Machine-learning estimates, not calculations

estimated r²SCAN+rVV10 predicts that cubic CaSe (100) on a cubic Ba2MgWO6 (100) substrate has a work per unit area to separate the interface into two free surfaces of 1.4 J/m^2. estimated r²SCAN+rVV10 gives tetragonal KrF2 (101) on an orthorhombic BaNb2O6 (001) substrate a work per unit area to separate the interface into two free surfaces of 0.8 J/m^2. estimated r²SCAN+rVV10 gives WC-type MoP (0001) on a trigonal Cs2PtC2 (10-10) substrate (remark: this method failed a lab check: work of separation) a work per unit area to separate the interface into two free surfaces of 0.9 J/m^2. estimated r²SCAN+rVV10 gives hexagonal Co (10-10) on a hexagonal Cr2AlC (0001) substrate a work per unit area to separate the interface into two free surfaces of 5.1 J/m^2. estimated r²SCAN+rVV10 predicts that hexagonal Nb2AlC (10-10) on a rutile RuO2 (100) substrate has a work per unit area to separate the interface into two free surfaces of 3.4 J/m^2. estimated r²SCAN+rVV10 predicts that bcc Na (100) on a trirutile ZnSb2O6 (100) substrate (remark: this method failed a lab check: work of separation) has a work per unit area to separate the interface into two free surfaces of 2.3 J/m^2. estimated r²SCAN+rVV10 predicts that rhombohedral Y2C (10-14) on a tetragonal Ca2ZnN2 (001) substrate (remark: this method failed a lab check: work of separation) has a work per unit area to separate the interface into two free surfaces of 2.3 J/m^2. estimated r²SCAN+rVV10 predicts that Pnnm FeSe2(101) on Pm-3m SrTiO3(110) has a work per unit area to separate the interface into two free surfaces of 0.8 J/m^2.